orthorhombic Na₃OF (space group Pnma, no. 62) was studied in ML-HSE, where its electronic permittivity equals 2.3.

Within ML-HSE, orthorhombic CsRbSb₂O₆ (space group Amm2, no. 38) is found to have an electronic permittivity of 3.1.

Rb2CoGeO4 (space group Cmc21) was studied in ML-HSE06, on the structure from r2SCAN+U, where its electronic permittivity equals 2.8.

Within ML-PBEsol+U, triclinic BaMgF₅ (space group P1̄, no. 2) is found to have an electronic permittivity of 2.9.